# Estimates from a network trained on simulations for materials that may not exist

[ML-r²SCAN] ZrRhCa in #62, Va_Rh^{0} defect, Rh-rich: defect formation energy = 2.65 eV
[ML-r²SCAN] GaSiO2N in Pca21: bulk modulus K = 110 GPa